Machine-learning estimates for possibly hypothetical materials (not calculations)

Q: What does ML-DFT-r2SCAN give for NbNiSn (space group Cmmm)?
A: The figure of merit ρ0λ is 15.7 ×10⁻¹⁶ Ω m².

Task: estimate the ML-DFT-r2SCAN result for Cr3CoIr (space group Cmcm).
Answer: √⟨v_F²⟩ 1.93 ×10⁵ m/s

Task: estimate the ML-DFT-r2SCAN result for ZnPtO3 (space group R-3).
Answer: predicted volume deformation potential of the band gap aV -2.60 eV

Q: What does ML-DFT-r2SCAN give for Na2Al4O7 (space group P-3)?
A: The ωLO,max is 929 1/cm.

Q: What does ML-DFT-r2SCAN give for Rb4MgP5O15Br (space group P4)?
A: The transverse contraction ratio is 0.238.

Task: estimate the ML-DFT-r2SCAN result for BaTiSi3O9 (space group P-6c2).
Answer: elastic stiffness constant C11 194 GPa

Q: What does ML-DFT-r2SCAN give for Y4Mg8SnGe3 (space group C2/m)?
A: The elastic stiffness constant C66 is 44.5 GPa.

Q: What does ML-r2SCAN+rVV10 give for NaCr2AgSe4 (space group R3m) (T = 300 K)?
A: The median velocity of the phonons responsible for heat conduction is 2.02 km/s.

Q: What does ML-DFT-r2SCAN give for Hg3AsS4Br (space group P63mc)?
A: The maximum longitudinal piezoelectric strain coefficient is 10.3 pC/N.

Task: estimate the ML-r2SCAN+rVV10 result for RaCe2MnW2S9 (space group C2/c) (T = 300 K).
Answer: median lifetime of the phonons responsible for heat conduction 8.3 ps

Task: estimate the ML-DFT-r2SCAN result for Pt5Te6 (space group R-3m).
Answer: mean imaginary dielectric constant ε₂ due to interband transitions at wavelengths of 800 to 2500 nm 45.4

Task: estimate the ML-r2SCAN shifted to the HSE06 gap result for ordered SrHf0.25Zr0.75Se3 (space group P-1).
Answer: RI (long-wavelength limit) 2.89